Neural-network predictions (not first-principles results).

crystal	space group	method	estimated band gap Eg [eV]
Ba₄HfNb₉O₁₈	#123	ML-hybrid DFT (HSE06)	0.00
YAl₂Cr₃F₁₈	#4	ML-hybrid DFT (HSE06)	5.31
LiGaSn2As4	I-4	ML-hybrid DFT (HSE06)	0.94
RaNi2O3	Immm	ML-GW (G₀W₀@r²SCAN)	2.00
CaCoB12C5	P212121	ML-hybrid DFT (HSE06)	0.61
Mg₂TiIr₂	#164	ML-hybrid DFT (HSE06)	0.00
MgGa₂GeN₄	#31	an ML model of an optimally tuned hybrid with spin-orbit coupling	4.09
SrHf7N8	Fm-3m	ML-hybrid DFT (HSE06)	0.00
La₄MgS₇	#12	ML-hybrid DFT (HSE06)	1.66
Ba₂GdCl₇	#14	ML-hybrid DFT (HSE06)	5.88
K3YSc2S6	C2/m	ML-hybrid DFT (HSE06)	3.00
Tl₃Ni₂SnF₉	#164	ML-hybrid DFT (HSE06)	3.83
CuAsS₂	#12	ML-hybrid DFT (HSE06)	0.85
Sr₂SiSe₄	#62	ML-G0W0 with spin-orbit coupling	4.25
CuBeTe₂	#33	ML-hybrid DFT (HSE06)	0.00
KVO2(SO4)·3H2O	P21	ML-hybrid DFT (HSE06)	4.45
MgSc₂F₈	#12	ML-hybrid DFT (HSE06)	8.42
Ba₂MnSe₃	#62	ML-hybrid DFT (HSE06)	2.59
Pd₂Se₃	#59	ML-DD-r²SCANH with spin-orbit coupling	0.86
CeLuCu₂Se₃S	#156	ML-hybrid DFT (HSE06)	2.18
MgRh₂Se₄	#227	ML-DD-r²SCANH with spin-orbit coupling	1.33
HgCd₁₆Ca₇Se₁₆S₈	#6	ML-HSEsol	2.05
Na4In3AlGe4Se16	P-4	ML-hybrid DFT (HSE06)	2.73
CdAl4P4S	I-4	ML-hybrid DFT (HSE06)	2.59